Estimated by a model fitted to DFT

1. Cu₃Al(021)/Ge₂As₂Te₅(0001) interface: ML-estimated r²SCAN+rVV10 (remark: this method failed a lab check: work of separation) work of separation per unit area 0.99 J m⁻²
2. Pm-3m MgPd(111) on Fm-3m K2PdCl6(111): ML-estimated r²SCAN+rVV10 (remark: this method failed a lab check: work of separation) work of separation per unit area 1.58 J m⁻²
3. Ta₃AlC₂(0001)/Ni₃Si(111) interface: ML-estimated r²SCAN+rVV10 work of separation per unit area 5.19 J m⁻²
4. Mo₃Ga(110)/Sr₃GeO(100) interface: ML-estimated r²SCAN+rVV10 (remark: this method failed a lab check: work of separation) work of separation per unit area 2.28 J m⁻²
5. SrHfO₃(001) with a Re(0001) overlayer: ML-estimated r²SCAN+rVV10 (remark: this method failed a lab check: a work of adhesion's change between two substrates) interface separation energy 1.62 J m⁻²
6. CuS₂(100)/Pb₂O₃(101̄) interface: ML-estimated r²SCAN+rVV10 (remark: this method failed a lab check: work of separation) work of separation per unit area 0.55 J m⁻²
7. NiGe(101)/Pt₂Ge₃(001) interface: ML-estimated r²SCAN+rVV10 work of separation per unit area 2.66 J m⁻²
8. TiB(210) with a Cu(111) overlayer: ML-estimated r²SCAN+rVV10 (remark: this method has passed no lab check, and failed one on pairs that react) interface separation energy 3.39 J m⁻²
9. AlP(100)/BaSe(100) interface: ML-estimated r²SCAN+rVV10 work of separation per unit area 0.93 J m⁻²
10. ZrGe(001)/Nb₂C(100) interface: ML-estimated r²SCAN+rVV10 work of separation per unit area 2.87 J m⁻²
11. Pm-3m Pd3Sn(111) on R3m Sb2TeSe2(0001): ML-estimated r²SCAN+rVV10 (remark: this method failed a lab check: work of separation) work of separation per unit area 0.87 J m⁻²
12. cubic TaN(100)/PrMg(110) interface: ML-estimated r²SCAN+rVV10 work of separation per unit area 2.11 J m⁻²